Surrogate-model predictions

With ML-HSE06, we obtain for a Na interstitial beside interstitial H in silicon (remark: shallow levels aren't counted) a transition level for +2/0 relative to the VBM of 0.14 eV.
Calculations on the first-neighbour pair formed by a single Be interstitial and Ge substituting for Si in β-Si3N4 [P63/m] with ML-HSE06 (remark: shallow levels aren't counted) yield a ε(0/-2) − E_V of 4.97 eV.
Calculations on the nearest-neighbour configuration of the Zn-on-Ge substitution and a single S atom replacing Ge in germanium with ML-HSE06 yield a binding energy (positive if they attract) (Fermi level at mid-gap) of 1.64 eV.
Calculations on one Ga atom in place of a host C atom directly beside one La atom in place of a host C atom in 4H-SiC with estimated HSE06 yield a Fermi-level-dependent binding energy at mid-gap of 1.2 eV.
With surrogate HSE06, we obtain for Ga on Zr's site next to interstitial N in monoclinic ZrO2 [P21/c] a charge-neutral pair binding energy of 2.81 eV.
Calculations on the nearest-neighbour pair of the V_O defect and substitutional N on the O site in polar orthorhombic HfO2 with estimated HSE06 (remark: shallow levels aren't counted) yield a transition level below conduction band (+5/+3) of 4.78 eV.
With ML-predicted HSE06, we obtain for the As_O-Y_Ga pair in β-Ga2O3 [C2/m] a complex binding energy, As_O(+1) + Y_Ga(0) → As_O–Y_Ga(+1) of -0.05 eV.
With ML-HSE06, we obtain for C on the O sublattice immediately neighbouring one P atom in place of a host Ge atom in quartz-type GeO2 a binding energy of the complex formed via C_O(-1) + P_Ge(+1) → C_O–P_Ge(0) of 1.58 eV.
Calculations on a complex of an interstitial H atom and one Cu atom in an interstitial position at nearest-neighbour separation in wurtzite ZnO with ML-predicted HSE06 yield a charge-conserving binding energy for Cu_i(+1) + H_i(+1) → Cu_i–H_i(+2) of -0.3 eV.
With ML-predicted HSE06, we obtain for a C_Ga substitution paired with interstitial Li in wurtzite GaN [P63mc] a Fermi-level-dependent binding energy at the valence band's top of 0.16 eV.
Calculations on the Ge interstitial [+2] in AlN (wurtzite) with surrogate r2SCAN yield an activation energy for migration of 1.04 eV.
Calculations on Ta substituting for Ga beside an O_As substitution in zinc-blende GaAs [F-43m] with ML-HSE06 yield a binding energy (positive if they attract) (between neutral defects) of 1.19 eV.
Calculations on a complex of substitutional Na on the Mo site and the Y_Mo substitutional defect at nearest-neighbour separation in 2H-MoS2 with surrogate HSE06 yield a defect-pair binding energy for Na_Mo(-1) + Y_Mo(-1) + h⁺ → Na_Mo–Y_Mo(-1) of 1.03 eV.
Calculations on a complex of the Sr_Zn substitutional defect and As occupying one Te site at nearest-neighbour separation in zinc-blende ZnTe with ML-HSE06 yield a binding energy (positive if they attract) (As_Te(0) + Sr_Zn(0) → As_Te–Sr_Zn(0)) of 0.4 eV.
With ML-HSE06, we obtain for the nearest-neighbour pair of Zn substituting for Al and the Li_Al substitutional defect in α-Al2O3 an energy gain upon Li_Al(+1) + Zn_Al(+1) → Li_Al–Zn_Al(+2) of 0.11 eV.
Calculations on Ti occupying one Si site and a single Ga atom replacing Hf side by side in hafnon (HfSiO4) with estimated HSE06 yield a reaction energy gain for Ga_Hf(-1) + Ti_Si(-1) → Ga_Hf–Ti_Si(-2) of 0.05 eV.